Estimates for ideal, clean interfaces

ML-predicted r²SCAN+rVV10 predicts that a hexagonal MoP(10-10)/rhombohedral RbLaO2(0001) stack (remark: this method failed a lab check: work of separation) has an ideal work of separation (W_sep) of 0.66 J/m^2.

ML-predicted r²SCAN+rVV10 gives P-3m1 La2O2S(01-11) on Pna21 MgSiN2(100) an ideal work of separation (W_sep) of 1.43 J/m^2.

ML-predicted r²SCAN+rVV10 gives a cubic ZrC(100)/tetragonal CdSnAs2(100) stack (remark: this method failed a lab check: work of separation) an ideal work of separation (W_sep) of 1.16 J/m^2.

ML-predicted r²SCAN+rVV10 predicts that a tetragonal W5Si3(101)/tetragonal CoPt(101) stack has an ideal work of separation (W_sep) of 4.32 J/m^2.